Approximate values from a learned model for materials that may not exist (not simulated directly):

ML-r2SCAN+U run on Au4WO5 in I-4 finished: shear modulus = 7 GPa
ML-r2SCAN with HSE06 band edges run on MgIr2/diamond (001) Schottky junction (remark: this method failed a lab check) finished: electron barrier = 4.3 eV
ML-r2SCAN+rVV10 run on CsAgTe2 in P6322, (0001) surface finished: ionization energy = 2.9 eV
ML-HSE06 with spin–orbit coupling run on Si0.4375Ge0.5625/Si0.71875Ge0.28125 heterojunction, strained to Si0.875Sn0.125 (001) (remark: this method failed a lab check) finished: hole barrier from the first layer into the second = 0.2 eV
ML-r2SCAN with HSE06 band edges run on BeGeP2 in I-42d, H interstitial defect, under the most favorable growth conditions for the defect (remark: further charges may be stable) finished: formation energy with Fermi level in mid gap = 1.9 eV
ML-r2SCAN with hybrid band edges run on a-Ge0.6Si0.4O2 gate dielectric on silicon (remark: a learned potential made the glass; this method failed a lab check) finished: electron barrier = 1.5 eV
ML-RPBE run on intermetallic LiSc4Zn3 (114) in I4/mmm finished: adsorption energy of OOH by RPBE = 1.5 eV
ML-r²SCAN run on LaRh2/aluminum nitride (000-1) Schottky junction finished: interface energy = 1.7 J/m²
ML-r2SCAN with HSE06's shift run on non-crystalline 25.8P2O5·35.2SiO2·32.7TiO2·6.3BaO (remark: a learned potential made the glass; this method failed a lab check) finished: predicted Tauc gap = 4.4 eV
ML-r2SCAN+rVV10 run on As3P9O25 in I-42d (remark: without LO-TO splitting) finished: top optical phonon = 1357 cm-1
ML-r2SCAN+U run on EuVP2O8 in C2/m finished: plasma frequency = 0.5 eV
ML-HSE06 with spin–orbit coupling run on aluminum arsenide/In0.0625Al0.3125Ga0.625Sb heterojunction, strained to GaSb (001) (remark: this method failed a lab check) finished: electron barrier from the first layer into the second = 0.5 eV
ML-PBEsol run on B11S16 in Im-3 finished: shear modulus = 12 GPa
ML-r2SCAN+rVV10 run on PdAs2S4 in Pca2_1 finished: mean electron mass = 0.9 m_e
ML-r²SCAN run on interface between Ta3Zr and a-ZrO2, with 2 O/nm² at the interface (remark: a learned potential made the glass) finished: unrelaxed work of separation = 3.8 J/m²
ML-r2SCAN, quasi-harmonic to first order run on ZrTiSb (zirconium titanium antimonide) in Pmmn finished: mean linear thermal expansion at 300 K by r2SCAN = 9 10⁻⁶/K